Estimated by a model fitted to DFT

- Pmmn Cu3Sn (001) grown on P4/nmm SnO (001): ML-r²SCAN+rVV10 (remark: this method failed a lab check: work of separation) work of separation 0.44 J/m²
- Fm-3m SrF2 (110) grown on P-62m SrP (10-10): ML-r²SCAN+rVV10 work of separation 0.84 J/m²